Crystal; Symmetry; System; Theory; Result
6H-SiC (000-1) contacted by PdSb2; -; -; ML-r2SCAN meta-GGA; interface energy per unit area 1.70 J/m²
Rb2F3; C2/m; (100) surface, from the bulk band edges; ML-HSE06 hybrid DFT; ionization energy 7.20 eV